Task: estimate the ML-r2SCAN with HSE06's shift result for amorphous Y33.3Mg8.3O58.3 (remark: a learned potential made the glass; this method failed a lab check).
Answer: estimated Tauc bandgap Eg 5.1 eV

Task: estimate the ML-r2SCAN with HSE06's shift result for amorphous Al27.1Zn11.7Ge2.9O58.2 (remark: a learned potential made the glass; this method failed a lab check).
Answer: estimated Tauc bandgap Eg 4.2 eV

Q: What does ML-r2SCAN with HSE06's shift give for amorphous Al25.9Ta10.1O64 (remark: a learned potential made the glass; this method failed a lab check)?
A: The estimated Tauc bandgap Eg is 5.0 eV.

Task: estimate the ML-r2SCAN with HSE06's shift result for amorphous Ge32P7Te52Se9 (remark: a learned potential made the glass; this method failed a lab check).
Answer: estimated Tauc bandgap Eg 0.5 eV

Q: What does ML-r2SCAN with HSE06's shift give for amorphous B23.4P7.7Ca7.3O61.6 (remark: a learned potential made the glass; this method failed a lab check)?
A: The estimated Tauc bandgap Eg is 7.4 eV.

Task: estimate the ML-r2SCAN with HSE06's shift result for amorphous Ti17.7Al12.8Zr5O64.5 (remark: a learned potential made the glass; this method failed a lab check).
Answer: estimated Tauc bandgap Eg 4.2 eV

Task: estimate the ML-r2SCAN with HSE06's shift result for amorphous Au92Te8 oxide (remark: a learned potential made the glass; this method failed a lab check).
Answer: estimated Tauc bandgap Eg 3.0 eV

Task: estimate the ML-r2SCAN with HSE06's shift result for amorphous Nb77Bi13Si10 oxide (remark: a learned potential made the glass; this method failed a lab check).
Answer: estimated Tauc bandgap Eg 4.1 eV

Q: What does ML-r2SCAN with HSE06's shift give for amorphous TiGeTeSe (atomic ratio Ti:Ge:Te:Se = 10:36:22:32) (remark: a learned potential made the glass; this method failed a lab check)?
A: The estimated Tauc bandgap Eg is 0.9 eV.

Task: estimate the ML-r2SCAN with HSE06's shift result for amorphous Ti16.2Te12Al3.1La3.1O65.6 (remark: a learned potential made the glass; this method failed a lab check).
Answer: estimated Tauc bandgap Eg 3.8 eV

Task: estimate the ML-r2SCAN with HSE06's shift result for amorphous Hf17.9Sr16.3Ga5.6O60.3 (remark: a learned potential made the glass; this method failed a lab check).
Answer: estimated Tauc bandgap Eg 5.2 eV

Task: estimate the ML-r2SCAN with HSE06's shift result for amorphous Ti14.3Si10Hf9O66.7 (remark: a learned potential made the glass; this method failed a lab check).
Answer: estimated Tauc bandgap Eg 4.4 eV

Task: estimate the ML-r2SCAN with HSE06's shift result for amorphous Zr26.4Ba14.2O43.9N15.4 (remark: a learned potential made the glass; this method failed a lab check).
Answer: estimated Tauc bandgap Eg 3.5 eV

Q: What does ML-r2SCAN with HSE06's shift give for amorphous Si49Hf18O30S3 (remark: a learned potential made the glass; this method failed a lab check)?
A: The estimated Tauc bandgap Eg is 2.7 eV.

Q: What does ML-r2SCAN with HSE06's shift give for amorphous SiTe (atomic ratio Si:Te = 8:92) (remark: a learned potential made the glass; this method failed a lab check)?
A: The estimated Tauc bandgap Eg is 0.6 eV.

Task: estimate the ML-r2SCAN with HSE06's shift result for amorphous Si50P38Ti12 oxide (remark: a learned potential made the glass; this method failed a lab check).
Answer: estimated Tauc bandgap Eg 4.5 eV